Output of a DFT surrogate for known or invented materials (not first-principles results)

## amorphous Al60B40 oxynitride with 23% N
ML-r2SCAN with HSE06's shift results
remark: a learned potential made the glass; this method failed a lab check
estimated optical band gap (Tauc): 5.5 eV

## Al0.42Ba0.34B0.24O1.16N0.11 glass
ML-r2SCAN with HSE06's shift results
remark: a learned potential made the glass; this method failed a lab check
estimated optical band gap (Tauc): 4.9 eV

## ZrO2–Lu2O3 glass (96.9 mol% ZrO2, 3.1 mol% Lu2O3)
ML-r2SCAN with HSE06's shift results
remark: a learned potential made the glass; this method failed a lab check
estimated optical band gap (Tauc): 5.1 eV

## ZrO2–Ga2O3 glass (71 mol% ZrO2, 29 mol% Ga2O3)
ML-r2SCAN with HSE06's shift results
remark: a learned potential made the glass; this method failed a lab check
estimated optical band gap (Tauc): 5.0 eV

## amorphous Ti84Y16 oxide
ML-r2SCAN with HSE06's shift results
remark: a learned potential made the glass; this method failed a lab check
estimated optical band gap (Tauc): 4.1 eV

## Al2O3–TeO2–TiO2 glass (53.8 mol% Al2O3, 41.5 mol% TeO2, 4.6 mol% TiO2)
ML-r2SCAN with HSE06's shift results
remark: a learned potential made the glass; this method failed a lab check
estimated optical band gap (Tauc): 4.1 eV

## amorphous Hf47Nb34Y19 oxide
ML-r2SCAN with HSE06's shift results
remark: a learned potential made the glass; this method failed a lab check
estimated optical band gap (Tauc): 4.4 eV

## Ta2O5–WO3–TiO2–TeO2 glass (38.9 mol% Ta2O5, 34.7 mol% WO3, 12.5 mol% TiO2, 13.9 mol% TeO2)
ML-r2SCAN with HSE06's shift results
remark: a learned potential made the glass; this method failed a lab check
estimated optical band gap (Tauc): 4.1 eV

## ZrO2-HfO2 glass (molar ratio 59:41)
ML-r2SCAN with HSE06's shift results
remark: a learned potential made the glass; this method failed a lab check
estimated optical band gap (Tauc): 5.1 eV

## Ga20Ge14Te66 glass (at.%)
ML-r2SCAN with HSE06's shift results
remark: a learned potential made the glass; this method failed a lab check
estimated optical band gap (Tauc): 0.7 eV

## SiO2–P2O5–B2O3–Y2O3 glass (84.4 mol% SiO2, 6.9 mol% P2O5, 5.8 mol% B2O3, 2.9 mol% Y2O3)
ML-r2SCAN with HSE06's shift results
remark: a learned potential made the glass; this method failed a lab check
estimated optical band gap (Tauc): 7.2 eV

## Si0.62Al0.29B0.09O0.49N0.88 glass
ML-r2SCAN with HSE06's shift results
remark: a learned potential made the glass; this method failed a lab check
estimated optical band gap (Tauc): 4.9 eV

## SiO2–Y2O3–ZrO2 glass (83.1 mol% SiO2, 9.3 mol% Y2O3, 7.7 mol% ZrO2)
ML-r2SCAN with HSE06's shift results
remark: a learned potential made the glass; this method failed a lab check
estimated optical band gap (Tauc): 6.1 eV

## amorphous Si91Al5B4 oxynitride with 41% N
ML-r2SCAN with HSE06's shift results
remark: a learned potential made the glass; this method failed a lab check
estimated optical band gap (Tauc): 5.3 eV

## amorphous Ge26Se57Sb17
ML-r2SCAN with HSE06's shift results
remark: a learned potential made the glass; this method failed a lab check
estimated optical band gap (Tauc): 1.4 eV

## Al0.58Si0.28La0.14O1.52N0.08 glass
ML-r2SCAN with HSE06's shift results
remark: a learned potential made the glass; this method failed a lab check
estimated optical band gap (Tauc): 6.1 eV

## ZnO–SnO2–WO3 glass (90 mol% ZnO, 5 mol% SnO2, 5 mol% WO3)
ML-r2SCAN with HSE06's shift results
remark: a learned potential made the glass; this method failed a lab check
estimated optical band gap (Tauc): 2.5 eV

## amorphous TaSiSrON (25.7 at.% Ta, 6 at.% Si, 3.5 at.% Sr, 35 at.% O and 29.8 at.% N)
ML-r2SCAN with HSE06's shift results
remark: a learned potential made the glass; this method failed a lab check
estimated optical band gap (Tauc): 3.3 eV

## amorphous Ge41Hf36Ta23 oxynitride with 47% N
ML-r2SCAN with HSE06's shift results
remark: a learned potential made the glass; this method failed a lab check
estimated optical band gap (Tauc): 3.3 eV

## SiO2–B2O3 glass (90.7 mol% SiO2, 9.3 mol% B2O3)
ML-r2SCAN with HSE06's shift results
remark: a learned potential made the glass; this method failed a lab check
estimated optical band gap (Tauc): 8.2 eV

## BaO–Na2O–P2O5–SiO2 glass (67.1 mol% BaO, 12 mol% Na2O, 7.8 mol% P2O5, 13.2 mol% SiO2)
ML-r2SCAN with HSE06's shift results
remark: a learned potential made the glass; this method failed a lab check
estimated optical band gap (Tauc): 4.6 eV

## B2O3–SiO2–TiO2–GeO2 glass (21.2 mol% B2O3, 38.8 mol% SiO2, 29.1 mol% TiO2, 10.9 mol% GeO2)
ML-r2SCAN with HSE06's shift results
remark: a learned potential made the glass; this method failed a lab check
estimated optical band gap (Tauc): 4.8 eV

## Si0.6B0.32Mg0.08O1.61N0.1 glass
ML-r2SCAN with HSE06's shift results
remark: a learned potential made the glass; this method failed a lab check
estimated optical band gap (Tauc): 6.7 eV

## amorphous Ta54Ti34Zr12 oxide
ML-r2SCAN with HSE06's shift results
remark: a learned potential made the glass; this method failed a lab check
estimated optical band gap (Tauc): 4.3 eV

## Si0.72Al0.28O0.91N0.63 glass
ML-r2SCAN with HSE06's shift results
remark: a learned potential made the glass; this method failed a lab check
estimated optical band gap (Tauc): 5.4 eV

## Ge50As13Te23Se14 glass (at.%)
ML-r2SCAN with HSE06's shift results
remark: a learned potential made the glass; this method failed a lab check
estimated optical band gap (Tauc): 0.4 eV

## Nb38Te17Se38S7 glass (at.%)
ML-r2SCAN with HSE06's shift results
remark: a learned potential made the glass; this method failed a lab check
estimated optical band gap (Tauc): 1.7 eV

## Zr14Ge13Sb13Te60 glass (at.%)
ML-r2SCAN with HSE06's shift results
remark: a learned potential made the glass; this method failed a lab check
estimated optical band gap (Tauc): 0.8 eV

## Al2O3–ZrO2–B2O3–HfO2 glass (38.8 mol% Al2O3, 46 mol% ZrO2, 5 mol% B2O3, 10.1 mol% HfO2)
ML-r2SCAN with HSE06's shift results
remark: a learned potential made the glass; this method failed a lab check
estimated optical band gap (Tauc): 5.5 eV

## SiO2–TeO2–Al2O3 glass (62.6 mol% SiO2, 25.7 mol% TeO2, 11.7 mol% Al2O3)
ML-r2SCAN with HSE06's shift results
remark: a learned potential made the glass; this method failed a lab check
estimated optical band gap (Tauc): 4.3 eV

## HfO2–SrO–ZrO2 glass (73 mol% HfO2, 16 mol% SrO, 11 mol% ZrO2)
ML-r2SCAN with HSE06's shift results
remark: a learned potential made the glass; this method failed a lab check
estimated optical band gap (Tauc): 5.5 eV

## BaO–Al2O3 glass (75.8 mol% BaO, 24.2 mol% Al2O3)
ML-r2SCAN with HSE06's shift results
remark: a learned potential made the glass; this method failed a lab check
estimated optical band gap (Tauc): 4.5 eV